Learned estimates of DFT results for possibly hypothetical materials (not simulated directly).

ML-DD-r2SCANH predicts that C14H10O2N2Br2 (P-1, #2) has an estimated E_g of 4.5 eV.

ML-HSE gives Sr7Bi8O24 (P1, #1) an estimated E_g of 1.1 eV.